At the ML-r²SCAN+rVV10 level, Ba₂Ca₃Cr₂Se₈ in Pm3̄m shows a phonon free energy Fph(200 K) of -4.5 meV per atom.

At the ML-r2SCAN level, Ba₃ZnPtS₆ in R3̄c shows an estimated min. direct gap (incl. SOC) of 1.93 eV.

According to ML-r2SCAN, Si₃Mn in Fm3̄m has a ρ of 4.33 g/cm^3.

According to ML-r2SCAN, LaGa4 in Imma has a maximum plasma frequency of 5.10 eV.

At the ML-HSE06+D3 level, Mn₂TeS in R3m shows an estimated direct band gap of 2.15 eV.

At the ML-PBEsol level, Cs₇RbFe₈O₁₆ in P3̄m1 shows a net magnetization of 0.002 μ_B/atom.

According to ML-PBEsol, GaPdSb in F4̄3m has an average volume per atom of 20.0 Å³ per atom.

At the ML-r²SCAN+U shifted to the HSE06 gap level, Gd₂SeF₄ in R3̄m shows a refractive index at 589 nm (E ⊥ c) of 2.05.

At the ML-r²SCAN+rVV10 level, SnBi₂Po₄ in R3̄m shows a vt of 1.51 km s⁻¹.

According to ML-r²SCAN+rVV10, SrLaCuS₂Se in Cmcm has a hole effective mass along [001] of 2.33 m_0.

According to ML-r²SCAN+rVV10, BaCa₃S₄ in P4/mmm has a vt of 3.35 km s⁻¹.

According to ML-r2SCAN, Zr₅Ir₄V in P4/mmm has an unscreened plasma energy of the conduction electrons of 4.10 eV.